Rough figures, taken from calculations and perturbed at random.

The Φ_Bn shift for C for Si in plane 1 (site 3, with 2 Ti and 3 Si as neighbours) at a contact of amorphous Ti0.50Si0.50 on Si, sample 4, according to approximate r2SCAN (VASP, relaxed, cutoff ev: 500, datasets: semicore), is about 0.07 eV.
We consider the P_Si defect coordinated to 3 Ge and 1 Si at site 1 in plane 1 of Si0.5Ge0.5/a-Ti0.50(Si,Ge)0.50 junction sample 15, for which the approximate HSE06 + SOC Φ_Bn shift is about -0.27 eV.
Estimated Φ_Bn shift for C for Ge in the film (site 1, with 5 Ti and 1 Ge as neighbours) at a contact of amorphous Ti0.50(Si,Ge)0.50 on Si0.5Ge0.5, sample 13 (approximate HSE06 + SOC): about 0.2 eV.
Applied to a-Ti0.50Si0.50/Si contact sample #1 with Si-site Al in the film (site #5, neighbors 5 × Ti, 3 × Si), approximate HSE06 + SOC gives the Φ_Bn shift as about 0.10 eV.
Approximate HSE06 (Ansatz, unrelaxed) puts the Φ_Bn shift for wide model 9 of the a-Ti0.50(Si,Ge)0.50/Si0.5Ge0.5 interface with C_Ge in plane 2 (site 5, first shell of 3 Ge and 1 Si) at 0.00 eV.
Evaluating the Φ_Bn shift for B for Si in plane 1 (site 3, with 2 Ni and 3 Si as neighbours) at a contact of amorphous Ni0.50Si0.50 on Si, sample 4 with approximate HSE06 + SOC gives about 0.2 eV.
Within the approximate r2SCAN (VASP, relaxed, spin orbit: False) approximation, the Φ_Bn shift for In for Si in plane 3 (site 1, with 4 Si as neighbours) at a contact of amorphous Ti0.62Si0.38 on Si, sample 1 takes the value about 0.30 eV.
Note that the approximate r2SCAN (Ansatz, on VASP's structure, k points: 4) Φ_Bn shift for Sb for Si in the film (site 13, with 5 Ti and 4 Si as neighbours) at a contact of amorphous Ti0.33Si0.67 on Si, sample 4 is about -0.1 eV.
With approximate HSE06 + SOC, the Φ_Bn shift for the As impurity occupying Si site 1 in atomic plane 1 of an amorphous Ti0.50(Si,Ge)0.50 contact to Si0.5Ge0.5 (sample 3, neighbouring atoms: 1 Ti, 1 Ge and 2 Si) is about -0.24 eV.
Approximate r2SCAN (VASP, relaxed) Φ_Bn shift for a-Co0.50Si0.50/Si interface model 2 with Se_Si in plane 3 (site 3, 4 Si in the first shell): -1.09 eV.
